crystal	method	remark	electron barrier [eV]
face-centered cubic Au(111) contact to NaCl-type KI(110), fit 3	ML-r²SCAN+rVV10 with HSE06 band edges	this method failed a lab check	2.60